| Crystal | Space group | Case | Method | Remark | Result |
|---|---|---|---|---|---|
| Ca4CoRh | Cmmm | - | ML-DFT-r2SCAN | - | predicted bandgap energy 0.00 eV |
| orthorhombic GeAsSe(001) on a hexagonal C(0001) substrate | - | - | ML-r2SCAN+rVV10 | this method failed a lab check | ideal work of separation 0.27 J/m² |
| 1L-MoS2 channel with an a-Y0.8Hf0.2O1.16N0.29 dielectric | - | - | ML-r2SCAN with hybrid band edges | a learned potential made the glass; this method failed a lab check | electron injection barrier 2.92 eV |
| B7CN8V8 | C2/m, No. 12 | - | ML-DFT-r2SCAN | - | resistivity ρ at 300 K 30.0 μΩ-cm |
| Ni3Sn4 on a 6H-SiC(0001) substrate | - | - | ML-DFT-r2SCAN | - | interfacial energy σ 1.60 J/m² |
| CaCrO2 | R-3m, No. 166 | vacancy-mediated O self-diffusion, path: the easiest | ML-r2SCAN+U on a learned potential's paths | - | E_mig 1.85 eV |
| ZnIn2SnP4 | I-42m | Al on Sn's site | an ML model of the study of a defect (r2SCAN, against HSE06's band edges) | further charges may be stable | E_f(defect) at EF = (EV + EC)/2 for the most favorable chemical potentials 0.16 eV |
| Al0.8125Ga0.1875As/GaAs on GaAs(110) | - | - | ML-HSE06 + SOC | this method failed a lab check | electron barrier from Al0.8125Ga0.1875As into GaAs -0.18 eV |
| 1L-WSSe (Se side down) on a ZrSiTe electrode | - | - | ML-r2SCAN+rVV10 with HSE06 band edges | this method failed a lab check | n-SBH 1.62 eV |
| ScRu2Si2B | P4/mmm | - | ML-DFT-r2SCAN | - | Drude plasma frequency 4.27 eV |
| Sr2CeSnO6 | P21/c | Ce on Sn's site | ML-DFT-HSE06 | further charges may be stable | ε(+/0) − Ev 0.63 eV |
| H2O4Se(101) surface | P212121, No. 19 | - | ML-DFT-r2SCAN | - | VBM depth below vacuum 8.61 eV |
| hexagonal WS2(0001) on a 4H SiC(11-20) substrate | - | - | ML-r2SCAN+rVV10 | this method failed a lab check | ideal work of separation 0.39 J/m² |
| In in Rh at 600 K | - | - | ML-DFT-r2SCAN | - | free energy of grain boundary segregation -0.53 eV |
| AlBaLaO6Ti | C2/c, No. 15 | - | ML-DFT-r2SCAN | without LO-TO splitting | ω_max(Γ) 795 cm-1 |
| CoNb2Zn | Fm-3m | - | ML-DFT-r2SCAN | - | predicted bandgap energy 0.00 eV |
| N4Pu3Re | Pmn21, No. 31 | - | ML-DFT-HSE06 | - | predicted bandgap energy 0.00 eV |
| SSe2Y2 | R3m, No. 160 | - | ML-r2SCAN+rVV10 | - | K0 37.4 GPa |
| AlInRuSb5(01-12) surface | R3m, No. 160 | - | ML-DFT-r2SCAN | - | work function 4.50 eV |
| AgBiPtS3 | P212121, No. 19 | - | ML-r2SCAN+rVV10 | - | direction-averaged phonon thermal conductivity of the isotopically pure crystal at room temperature from the Boltzmann transport equation with r2SCAN 1.19 W/(m·K) |
| amorphous Si53C19H22N6 at 2.090 g/cm³ | - | - | ML-r2SCAN+rVV10 | a learned potential made the glass | energy of formation 0.07 eV per atom |
| Sn(100) on W-ended W2B(001) (CuAl2 structure) | - | - | ML-r2SCAN+rVV10 | this method failed a lab check | ideal work of separation 3.17 J/m² |
| amorphous Sn42In30Ge28 oxide | - | - | ML-r2SCAN with HSE06's shift | a learned potential made the glass; this method failed a lab check | predicted optical band gap Eg from the Tauc plot 2.48 eV |
| F4Li2Pd | I4/mmm, No. 139 | - | ML-DFT-HSE06 | - | predicted bandgap energy 3.40 eV |
| VPd3 on a 6H-SiC(000-1) substrate | - | - | ML-r2SCAN with HSE06 band edges | this method failed a lab check | n-SBH 1.04 eV |
| L12 ScRh3(111) on a rhombohedral CaPdF6(01-12) substrate | - | - | ML-r2SCAN+rVV10 | this method failed a lab check | ideal work of separation 3.76 J/m² |
| 1L-SnS2 on a Ti2CCl2 electrode | - | - | ML-r2SCAN+rVV10 with HSE06 band edges | this method failed a lab check | n-SBH 0.25 eV |
| InxGa1−xAs (x = 0.8125)/InxAl1−xP (x = 0.8125) heterostructure, coherently strained to (001)-oriented InP | - | - | ML-HSE06 + SOC | this method failed a lab check | hole barrier from In0.8125Ga0.1875As into In0.8125Al0.1875P 0.57 eV |
| 4H-SiC channel with an a-AlSmSe3 dielectric | - | - | ML-r2SCAN with hybrid band edges | a learned potential made the glass; this method failed a lab check; 4f levels left out | electron injection barrier 0.40 eV |
| ZnHfN2 | Pna21 | Zn on Hf's site, in the growth that favours it most | ML-r2SCAN with HSE06 band edges | further charges may be stable | midgap formation energy 2.43 eV |
| AlGaAs2 channel with an a-B0.9Mg0.1O1.05N0.26 dielectric | - | - | ML-r2SCAN with hybrid band edges | a learned potential made the glass; this method failed a lab check | electron injection barrier 2.93 eV |
| CaTiGeO5 | C2/c | (100) surface, from the bulk band edges | ML-DFT-HSE06 | - | VBM depth below vacuum 8.12 eV |